Machine-learning estimates for real and hypothetical materials:

When Cr$_{2}$Gd$_{3}$I$_{3}$K$_{6}$O$_{22}$Rb$_{2}$ (space group P2$_{1}$/c) is calculated with ML-r²SCAN, the energy offset ΔE to the next same-spin valence band is 0.000 eV. When Ag$_{2}$Cr$_{2}$PuS$_{6}$ (space group P$\bar{4}$n2) is calculated with ML-r²SCAN, the energy offset ΔE to the next same-spin valence band is 0.032 eV.